Machine-learning estimates, not calculations

estimated HSE06 run on β-Ga2O3, complex of a single Ta atom replacing Ga and a single Ga interstitial at nearest-neighbour separation finished: binding energy with the Fermi level at the host's own trapped hole's level = -1.68 eV
ML-predicted HSE06 run on diamond cubic Si in Fd-3m, Pt substituting for Si with an extra Fe atom between lattice sites as its nearest neighbour finished: binding energy for E_F pinned at the valence band's top = 0.28 eV
surrogate HSE06 run on bixbyite In2O3 in Ia-3, 1NN complex of one Cr atom in an interstitial position with Zr occupying one In site finished: charge-neutral pair binding energy = 0.13 eV
ML-predicted HSE06 run on baddeleyite (ZrO2), single Sc atom replacing Zr and a vacancy on the Zr sublattice side by side finished: equilibrium binding energy at the conduction band's bottom = -0.57 eV
ML-HSE06 run on 4H-SiC in P63mc, F interstitial beside B substituting for C finished: binding energy (attraction positive) for B_C(+1) + F_i(+1) → B_C–F_i(+2) = 2.4 eV
ML-estimated HSE06 run on zinc-blende CdTe, Al at a Cd site beside Ag in place of one Cd atom finished: binding energy when E_F lies at the valence band's top = 0.18 eV
ML-predicted HSE06 run on HfZrO4 in Pc, Zn on Hf's site next to interstitial Na, an ordered alloy finished: binding energy (positive if they attract) (Fermi level at the conduction band's bottom) = 0.98 eV
surrogate HSE06 run on α-Al2O3, substitutional Li on the Al site and Te occupying one O site on neighbouring sites finished: defect-pair binding energy for Li_Al(+1) + Te_O(+3) → Li_Al–Te_O(+4) = 5.25 eV
ML-estimated HSE06 run on crystalline InGaZnO4, with Ga and Zn ordered in rows, Sr_Zn substitutional defect immediately neighbouring a single Zn interstitial finished: binding energy (positive if they attract) (Sr_Zn(0) + Zn_i(+2) → Sr_Zn–Zn_i(+2)) = 0.29 eV
estimated HSE06 run on anatase (TiO2), single Y atom replacing Ti and the Al-on-Ti substitution side by side finished: binding energy (attraction positive) for Al_Ti(-1) + Y_Ti(-1) → Al_Ti–Y_Ti(-2) = -0.01 eV
ML-HSE06 run on alpha-quartz SiO2, complex of B replacing a Si atom and substitutional Li on the Si sublattice finished: binding energy (positive if they attract) (B_Si(-1) + Li_Si(0) → B_Si–Li_Si(-1)) = 1.86 eV
ML-predicted HSE06 run on orthorhombic Si2N2O, V_O vacancy next to a H_i interstitial finished: energy released by the reaction v_O(-2) + H_i(-1) → v_O–H_i(-3) = -0.27 eV
ML-estimated HSE06 run on diamond, complex of a Mg atom occupying a C site and an extra, interstitial O atom finished: binding energy, neutral complex from neutral partners = 4 eV
estimated HSE06 run on rutile SnO2 in P42/mnm, Se in place of one O atom paired with a H interstitial finished: binding energy (positive if they attract) (Se_O(+2) + H_i(+1) → Se_O–H_i(+3)) = -0.49 eV
ML-predicted HSE06 run on HfSiO4 in I41/amd, S on O's site next to interstitial O finished: binding energy evaluated at the conduction band's bottom = 0.16 eV
ML-HSE06 run on 2H-MoS2, one Ni atom in an interstitial position next to the Nb-on-Mo substitution finished: binding energy associated with Nb_Mo(-1) + Ni_i(+1) → Nb_Mo–Ni_i(0) = 0.54 eV